Estimates, from a fitted model

Columns: ML-estimated Debye temperature [K]; ML-estimated volume per atom [Å³]
YGa3: 280 19.26
Pb2Co2NiAs2O2: 210 15.74
AgPd2S2: 210 17.16
hafnium phosphide (HfP): 350 17.66
Ba2Se3(SbN)2: 190 26.3
LaCoGa3: 290 18.63
YbInPd2: 200 18.57
Na5GeSb3: 200 28.8